Neural-network predictions for materials that may not exist (not calculations):

ML-r2SCAN+rVV10 gives Na2HgGeS4 (No. 121) a predicted band gap of 1.84 eV.
ML-optB88-vdW predicts that Nb5Zn2C2O (No. 140) has a predicted band gap of 0.00 eV.
ML-r2SCAN+rVV10 predicts that In6Al5 (No. 12) has a predicted band gap of 0.00 eV.
ML-r²SCAN gives Sc3Rh2Si (No. 123) a predicted band gap of 0.00 eV.
ML-r²SCAN predicts that Sr2CaPt7Si2 (No. 7) has a predicted band gap of 0.00 eV.
ML-r²SCAN gives La3As2Cl (No. 71) a predicted band gap of 0.00 eV.
ML-r²SCAN gives Zn2Cr4Fe3Pd18 (No. 69) a predicted band gap of 0.00 eV.
ML-r2SCAN+U gives SiSc3Se6 (No. 164) a predicted band gap of 0.38 eV.
ML-r²SCAN gives TmZn3 (Pnma) (remark: 4f levels left out) a predicted band gap of 0.00 eV.
ML-r2SCAN+rVV10 gives Rb3YLa2S6 (No. 12) a predicted band gap of 2.84 eV.
ML-r²SCAN gives Sr8Re8O23 (No. 139) a predicted band gap of 0.00 eV.
ML-r²SCAN predicts that Li2HgCl4 (P-42m) has a predicted band gap of 3.14 eV.
ML-r2SCAN+rVV10 predicts that C10H5BrO3 (No. 2) has a predicted band gap of 2.31 eV.
ML-r2SCAN+rVV10 predicts that CaGaBi (No. 186) has a predicted band gap of 0.00 eV.
ML-r²SCAN gives PrGd3Lu3ScS12 (No. 63) (remark: 4f levels left out) a predicted band gap of 1.58 eV.
ML-r²SCAN gives Ta6GeBi (No. 123) a predicted band gap of 0.00 eV.
ML-r2SCAN+U gives MgVF6 (No. 2) a predicted band gap of 1.34 eV.
ML-r²SCAN predicts that Sc24Ti12W10Au5N3 (No. 12) has a predicted band gap of 0.00 eV.
ML-r²SCAN gives Au2Zn8Ga (No. 12) a predicted band gap of 0.00 eV.
ML-r²SCAN predicts that Ni2PdSb (No. 59) has a predicted band gap of 0.00 eV.
ML-r²SCAN predicts that Mg3Ag9Al2 (Immm) has a predicted band gap of 0.00 eV.
ML-r²SCAN predicts that YMg4Zn2 (No. 65) has a predicted band gap of 0.00 eV.
ML-r2SCANh predicts that BaLa3As3S (No. 2) has a predicted band gap of 0.84 eV.
ML-r2SCAN+rVV10 gives Ta2Rh2InSb (No. 115) a predicted band gap of 0.81 eV.